Properties predicted by machine learning for known or invented materials

## amorphous Si92Sr8 oxide
an ML model of a learned potential results
volumetric mass density: 2.38 g/cc

## a-Te0.54As0.26Si0.1Se0.1
an ML model of a learned potential results
volumetric mass density: 4.90 g/cc

## a-Te0.68Ga0.14Se0.12Sb0.06
an ML model of a learned potential results
volumetric mass density: 5.52 g/cc

## a-Si0.58Ta0.23Al0.19O2.02
an ML model of a learned potential results
volumetric mass density: 3.38 g/cc

## amorphous Si40Ta33Al16Y11 oxide
an ML model of a learned potential results
volumetric mass density: 4.38 g/cc

## a-S0.9Sb0.06Si0.04
an ML model of a learned potential results
volumetric mass density: 2.22 g/cc

## a-Si0.51Mg0.49O1.51
an ML model of a learned potential results
volumetric mass density: 2.60 g/cc

## a-Al0.44Sc0.36Ta0.2O1.7
an ML model of a learned potential results
volumetric mass density: 4.64 g/cc

## a-As-Se (50 at.% Se, balance As)
an ML model of a learned potential results
volumetric mass density: 4.28 g/cc

## a-As0.36S0.36Si0.21Se0.07
an ML model of a learned potential results
volumetric mass density: 2.77 g/cc

## amorphous aluminum titanium oxynitride (Ti/(Al+Ti) = 0.25, N/(N+O) = 0.29)
an ML model of a learned potential results
volumetric mass density: 3.38 g/cc

## a-Ga0.51La0.42Al0.07O1.5
an ML model of a learned potential results
volumetric mass density: 5.10 g/cc